None of the values below was calculated or measured; each is a machine-learned estimate of what the named method would yield. Some random noise has been added.

Estimated work of separation (relaxed separated slabs minus the joined interface, per unit area, with the impurity on its preferred side) for Cd(0001) deposited over 1.1e15 atoms/cm² of C on Al-ended 211 MAX-structured Ti2AlN(0001) (remark: this method has passed no lab check, and failed one on pairs that react) (ML-estimated r2SCAN+rVV10): 0.6 J m-2.
Entry for the Pd interstitial in the interfacial region of TiSi (FeB type)/Ge(111) (remark: an idealized interface): ML-estimated r2SCAN minimum segregation energy (interface minus semiconductor interior, at the most favourable site) = about -1.4 eV.
Density functional theory with ML-estimated HSE06 puts the binding energy (neutral pair from neutral constituents, positive if bound) for Sb on In's site next to interstitial N in zinc-blende InP (F-43m) at 1.50 eV.
The ML-estimated HSE06 functional places the binding energy of the complex for neutral pair from neutral constituents (positive if bound) for As on O's site next to Si on O's site in cubic Sc2O3 (Ia-3) at 1.7 eV.
Q: What is the ML-estimated HSE06 E_bind (neutral pair from neutral constituents, positive if bound) for the complex formed by Zr-site Bi and interstitial Ag in monoclinic ZrO2 (P2_1/c)? A: about 1.52 eV.
Checked the ML-estimated r2SCAN+rVV10 work of separation for HfO2(210) (polar orthorhombic hafnia type) covered first with B impurities at 6.1e14 cm⁻² and then with Nb(110) (remark: this method failed a lab check: a work of adhesion's change between two substrates) and got about 1.8 J m-2.
For the pair binding energy (neutral defects, > 0 is attractive) for a strontium-for-hafnium substitution neighboring a silver-for-zirconium substitution in ordered Hf0.5Zr0.5O2 (Pc, monoclinic, chemically ordered alloy), the ML-estimated HSE06 value is -0.1 eV.
